compound	functional	remark	conduction band discontinuity (barrier for electrons) [eV]
4H-SiC channel with an Al0.8P0.2O1.7 dielectric	ML-r2SCAN with hybrid band edges	a learned potential made the glass; this method failed a lab check	1.7
amorphous Ga0.7Fe0.3O1.5 on 4H-SiC	ML-r2SCAN with hybrid band edges	a learned potential made the glass; this method failed a lab check	-0.5
germanium channel with a B0.8Mg0.2O1.4 dielectric	ML-r2SCAN with hybrid band edges	a learned potential made the glass; this method failed a lab check	4.4
3C-SiC channel with a B0.8Mg0.2O1.2N0.13 dielectric	ML-r2SCAN with hybrid band edges	a learned potential made the glass; this method failed a lab check	3.8
4H-SiC channel with an AlSmO3 dielectric	ML-r2SCAN with hybrid band edges	a learned potential made the glass; this method failed a lab check; 4f levels left out	0.7
amorphous Mg0.6Gd0.4O1.03N0.11 on Ge	ML-r2SCAN with hybrid band edges	a learned potential made the glass; this method failed a lab check	2.1
amorphous Ti0.7Y0.3O1.85 on AlGaAs2	ML-r2SCAN with hybrid band edges	a learned potential made the glass; this method failed a lab check	0.2
amorphous Ga0.7Al0.3O1.5 on Si	ML-r2SCAN with hybrid band edges	a learned potential made the glass; this method failed a lab check	-0.2